| Compound | Space group | System | Functional | Remark | Result |
|---|---|---|---|---|---|
| FeRh4Al5 | I-4m2, tetragonal | - | ML-r2SCAN | - | modulus of rigidity (G) 114 GPa |
| CuAu (101) bonded to WO3 (−101) | - | - | ML-r2SCAN+rVV10 | this method failed a lab check | W_sep 0.5 J m-2 |
| orthorhombic Sb2S3 (100) on top of α-B6O (0001) | - | - | ML-r2SCAN+rVV10 | this method failed a lab check | W_sep 2.0 J m-2 |
| K10Zr5Ge2Pb3S20 | P-1, triclinic | - | ML-r2SCAN+rVV10 | - | mh 2.0 m_e |
| Pt2TiS6 | P-3m1, trigonal | - | ML-r2SCAN+rVV10, quasi-harmonic to first order | - | r²SCAN orientation-averaged coefficient of linear thermal expansion at 300 K 10 ppm/°C |
| amorphous 42.5Al2O3–50.7HfO2–6.7Lu2O3 (mol%) | - | - | ML-r2SCAN with HSE06's shift | a learned potential made the glass; this method failed a lab check | predicted Tauc optical gap 5.8 eV |
| calcium telluride | Fm-3m, cubic | Te vacancy migration, ion charge: -2, path: the easiest | ML-r2SCAN+rVV10 on a learned potential's paths | - | activation barrier for hopping 2.0 eV |
| BiInGe2Te6 | Pmc21 | - | ML-r2SCAN | - | κL (avg., isotopically pure, 300 K, r2SCAN-BTE) 0.8 W/m-K |